Throughout this document, values are a machine-learned model's estimates of what the named functional would produce, not calculations or measurements. Some random noise has been added.

For an interface holding 1.83 ML of Zr between Bi(0001) and WO3(-101) (monoclinic tungsten trioxide structure) (remark: this method failed a lab check: a work of adhesion's change between two substrates), the ML-predicted r2SCAN+rVV10 work of separation is 1.3 J/m².
The entry for the first-neighbour pair formed by O substituting for Si and a single Sb atom replacing Si in SiGe records the ML-predicted HSE06 association energy (energy released on pairing, with all species neutral) as about 0.97 eV.
Property: pair binding strength (energy by which the neutral pair lies below its separate neutral constituents); system: the V_O defect in SiO2 after capturing a single Cu interstitial; ML-predicted HSE06 value: 2.8 eV.
The ML-predicted r2SCAN result for the segregation energy (best interface site versus semiconductor bulk, negative values favour pile-up) of BaGe6 (relaxed from COD 4341768) on Si(110) with an interstitial Zr atom at the interface (remark: an idealized interface) is -1.4 eV.
For SiGe, ordered as zinc blende (the real alloy is random) with one F atom in an interstitial position sitting right next to the Na_Si substitutional defect, we find the ML-predicted HSE06 association energy (energy released on pairing, with all species neutral) to be 1.81 eV.
ML-predicted r2SCAN | the Ta interstitial at the interface of amorphous Al2Mg2O5 on Si(001) (remark: an idealized interface; a learned potential made the glass) | segregation energy (minimum dopant energy over interface sites minus its energy within the semiconductor) | about -0.81 eV
For the Ba(110)-on-Ni2Si(210) (Co2Si structure) interface carrying S at 12.9 atoms per nm² (remark: this method has passed no lab check, and failed one on pairs that react), the relaxed work of separation at the ML-predicted r2SCAN+rVV10 level of theory is 0.4 J/m².
The interfacial work of separation (both surfaces relaxed, impurity retained by the one that binds it more strongly) obtained with ML-predicted r2SCAN+rVV10 for Cr(110) on rock salt-type LiCl(001) with 7.1e14 B atoms per square centimetre where the two meet (remark: this method failed a lab check: a work of adhesion's change between two substrates) is about 0.51 J/m2.
For reference, the ML-predicted HSE06 pair binding energy (neutral charge states, negative if unbound) for N at a site normally held by Ge with Pd at a site normally held by Ge as its nearest neighbour in SiGe (F-43m) is 1.6 eV.
Modelling CoSi on Ge(111) with the S_Ge substitutional defect at the interface (remark: an idealized interface) with ML-predicted r2SCAN, one finds that the segregation energy per dopant atom is -1.7 eV.
System: one Zn atom in an interstitial position and Ru at an interstitial site side by side in fluorite CeO2; functional: ML-predicted HSE06; pair binding energy (neutral charge states, negative if unbound): about 0.3 eV.
For reference, the ML-predicted r2SCAN+rVV10 relaxed film-substrate work of separation for Fe(110) bonded to monoclinic tungsten trioxide-type WO3(001) with an amount of O equivalent to 1/4 ML in between (remark: this method failed a lab check: a work of adhesion's change between two substrates) is about 1.15 J/m2.
Going by ML-predicted HSE06, the binding energy (separated minus paired, all defects neutral) for 4H-SiC containing Se at a site normally held by C and a single C vacancy as nearest neighbours should be 2.9 eV.
For reference, the ML-predicted r2SCAN relaxed separation work for the Cu(111)/Co2Si-type Ni2Si(210) stack with C impurities at 4.8e14 cm⁻² between the layers (remark: not checked against measurements) is 2.57 J/m2.
